Surrogate-model predictions for known or invented materials (not first-principles results)

Task: estimate the ML-DFT (r2SCAN) result for La₂SnTe (space group R3̄m, No. 166).
Answer: DOS at the Fermi level 0.160 per eV per atom